compound & method & remark & result \\
\hline
KTaO$_3$–K$_{0.5}$Na$_{0.5}$Ta$_{0.75}$Nb$_{0.25}$O$_3$ heterointerface on La$_{0.5}$Y$_{0.5}$Ga$_{0.25}$Sc$_{0.75}$O$_3$(001) & an ML model of a dielectric-dependent hybrid with spin–orbit coupling & this method failed a lab check & conduction-band edge of K$_{0.5}$Na$_{0.5}$Ta$_{0.75}$Nb$_{0.25}$O$_3$ above that of KTaO$_3$ -0.13 eV \\
SrSnO$_3$–KTa$_x$Nb$_{1-x}$O$_3$ (x = 0.25) heterointerface on Ba$_{0.5}$Sr$_{0.5}$TiO$_3$(001) & an ML model of a dielectric-dependent hybrid with spin–orbit coupling & this method failed a lab check & conduction-band edge of KTa$_{0.25}$Nb$_{0.75}$O$_3$ above that of SrSnO$_3$ -0.94 eV \\
β-AlGaO$_3$–β-Ga$_2$O$_3$ heterointerface on β-Al$_{1.25}$Ga$_{0.75}$O$_3$($\bar{2}$01) & an ML model of a dielectric-dependent hybrid with spin–orbit coupling & this method failed a lab check & conduction-band edge of β-Ga$_2$O$_3$ above that of β-AlGaO$_3$ -0.92 eV \\
PbSnO$_3$–CaZrO$_3$ heterointerface on PbHf$_{0.75}$Sn$_{0.25}$O$_3$(001) & an ML model of a dielectric-dependent hybrid with spin–orbit coupling & this method failed a lab check & conduction-band edge of CaZrO$_3$ above that of PbSnO$_3$ 2.06 eV \\
β-Al$_{0.25}$In$_{0.25}$Ga$_{1.5}$O$_3$–β-(In$_x$Ga$_{1-x}$)$_2$O$_3$ (x = 0.125) heterointerface on β-Al$_{1.5}$In$_{0.5}$O$_3$(001) & an ML model of a dielectric-dependent hybrid with spin–orbit coupling & this method failed a lab check & conduction-band edge of β-In$_{0.25}$Ga$_{1.75}$O$_3$ above that of β-Al$_{0.25}$In$_{0.25}$Ga$_{1.5}$O$_3$ -0.17 eV \\
β-Al0.5Ga1.5O3/β-Al0.5In0.5GaO3 on β-Ga2O3(−201) & an ML model of a dielectric-dependent hybrid with spin–orbit coupling & this method failed a lab check & conduction-band edge of β-Al$_{0.5}$In$_{0.5}$GaO$_3$ above that of β-Al$_{0.5}$Ga$_{1.5}$O$_3$ -0.24 eV \\
β-Al$_x$In$_{1-x}$GaO$_3$ (x = 0.5)–β-Al$_{0.5}$In$_{0.25}$Ga$_{1.25}$O$_3$ heterointerface on β-Al$_{0.25}$Ga$_{1.75}$O$_3$(010) & an ML model of a dielectric-dependent hybrid with spin–orbit coupling & this method failed a lab check & conduction-band edge of β-Al$_{0.5}$In$_{0.25}$Ga$_{1.25}$O$_3$ above that of β-Al$_{0.5}$In$_{0.5}$GaO$_3$ 0.36 eV \\
PbHf$_x$Sn$_{1-x}$O$_3$ (x = 0.25)–Sr$_x$Pb$_{1-x}$SnO$_3$ (x = 0.5) heterointerface on PbHf$_{0.25}$Sn$_{0.75}$O$_3$(001) & an ML model of a dielectric-dependent hybrid with spin–orbit coupling & this method failed a lab check & conduction-band edge of Sr$_{0.5}$Pb$_{0.5}$SnO$_3$ above that of PbHf$_{0.25}$Sn$_{0.75}$O$_3$ -0.69 eV \\
NaTa$_x$Sb$_{1-x}$O$_3$ (x = 0.25)–PbZr$_x$Ti$_{1-x}$O$_3$ (x = 0.25) heterointerface on BiScO$_3$(001) & an ML model of a dielectric-dependent hybrid with spin–orbit coupling & this method failed a lab check & conduction-band edge of PbZr$_{0.25}$Ti$_{0.75}$O$_3$ above that of NaTa$_{0.25}$Sb$_{0.75}$O$_3$ 0.33 eV \\
LaInO$_3$–Ba$_{0.5}$Sr$_{0.5}$Hf$_{0.25}$Ti$_{0.75}$O$_3$ heterointerface on KNb$_{0.75}$Sb$_{0.25}$O$_3$(001) & an ML model of a dielectric-dependent hybrid with spin–orbit coupling & this method failed a lab check & conduction-band edge of Ba$_{0.5}$Sr$_{0.5}$Hf$_{0.25}$Ti$_{0.75}$O$_3$ above that of LaInO$_3$ -1.54 eV \\
La0.5Y0.5ScO3/BiScO3 on KNbO3(001) & an ML model of a dielectric-dependent hybrid with spin–orbit coupling & this method failed a lab check & conduction-band edge of BiScO$_3$ above that of La$_{0.5}$Y$_{0.5}$ScO$_3$ -1.85 eV \\
BiAl0.75Sc0.25O3/K0.5Na0.5SbO3 on KTaO3(001) & an ML model of a dielectric-dependent hybrid with spin–orbit coupling & this method failed a lab check & conduction-band edge of K$_{0.5}$Na$_{0.5}$SbO$_3$ above that of BiAl$_{0.75}$Sc$_{0.25}$O$_3$ -2.10 eV \\